# Surrogate-model predictions for materials that may not exist

We ran ML-r2SCAN+rVV10 on Mn2PtTe6 [P-31m] and found that its elastic stiffness C44 is 17.3 GPa.
When Sc4ZrPd [P4/mmm] is calculated with ML-r²SCAN, the elastic stiffness C44 is 45.9 GPa.
When LaFe5CuAs2C2 [Immm] is calculated with ML-r²SCAN, the elastic stiffness C44 is 53.6 GPa.
When yttrium fluoroselenide (YSeF) [P3m1] is calculated with ML-r2SCAN+rVV10 and r2SCAN, the elastic stiffness C44 is 32.8 GPa.
We ran ML-r²SCAN on U3Nb3Cr3Si14 [P-62m] and found that its elastic stiffness C44 is 108.0 GPa.
We ran ML-r2SCAN+U on Zn2Mn(CO4)2 [P-1] and found that its elastic stiffness C44 is 34.1 GPa.
When Na4CaPt2Se6O3 [C2/m] is calculated with ML-r²SCAN, the elastic stiffness C44 is 16.9 GPa.
When NaAlSe2 [I4/mcm] is calculated with ML-r²SCAN, the elastic stiffness C44 is 11.4 GPa.
When Hf2BiSb [R-3m] is calculated with ML-r2SCAN+rVV10, the elastic stiffness C44 is 76.3 GPa.
When Sr2Sc6RhTi [Fm-3m] is calculated with ML-r²SCAN, the elastic stiffness C44 is 26.4 GPa.
When Sr2ScInTe5 [Cmc21] is calculated with ML-r2SCAN+rVV10, the elastic stiffness C44 is 16.0 GPa.
We ran ML-r²SCAN on Pt3FeAl2 [P4mm] and found that its elastic stiffness C44 is 91.1 GPa.
When CaGeSi2O7 [C2] is calculated with ML-r2SCAN+U, the elastic stiffness C44 is 88.3 GPa.
When Mo16Ni31Os [Fmm2] is calculated with ML-r²SCAN, the elastic stiffness C44 is 109.0 GPa.
We ran ML-r²SCAN on Ru4La5 [I4/mmm] and found that its elastic stiffness C44 is 13.8 GPa.
We ran ML-r²SCAN on LaNi2GaGe [P4/nmm] and found that its elastic stiffness C44 is 52.7 GPa.
We ran ML-r²SCAN on LaMgAu4In2 [R-3m] and found that its elastic stiffness C44 is 23.8 GPa.
When CeTiO4I [Pc] is calculated with ML-r2SCAN+U, the elastic stiffness C44 is 31.1 GPa.
We ran ML-r²SCAN on YAuZn2 [Cmcm] and found that its elastic stiffness C44 is 38.2 GPa.
We ran ML-r2SCAN+U+rVV10 on WS5O15 [P21/m] and found that its elastic stiffness C44 is 11.4 GPa.
When C14H6FeKN2O8 [I41/a] is calculated with ML-r2SCAN+rVV10, the elastic stiffness C44 is 6.4 GPa.
We ran ML-r²SCAN on Pu2C3-type yttrium sesquicarbide and found that its elastic stiffness C44 is 64.0 GPa.
When SrMgCu2F8 [C222] is calculated with ML-r2SCAN+U, the elastic stiffness C44 is 27.3 GPa.
When strontium orthostannate (Sr2SnO4) [Imma] is calculated with ML-r²SCAN, the elastic stiffness C44 is 50.8 GPa.
When BiSe [R3m] is calculated with ML-r2SCAN+rVV10, the elastic stiffness C44 is 18.5 GPa.
We ran ML-r²SCAN on CaNbRu2 [Fm-3m] and found that its elastic stiffness C44 is 53.4 GPa.
When SrInVF6 [P3m1] is calculated with ML-r2SCAN+U, the elastic stiffness C44 is 16.1 GPa.
When La4Pd3Ag [R-3m] is calculated with ML-r²SCAN, the elastic stiffness C44 is 14.0 GPa.
When Ni2RuAl2Te [P4/nmm] is calculated with ML-r²SCAN, the elastic stiffness C44 is 25.8 GPa.
We ran ML-r²SCAN on CuAlCl6 [R-3] and found that its elastic stiffness C44 is 17.0 GPa.
We ran ML-r²SCAN on InC2 [Pm] and found that its elastic stiffness C44 is 13.4 GPa.
We ran ML-r2SCAN+U on GaP4O12 [P-1] and found that its elastic stiffness C44 is 26.7 GPa.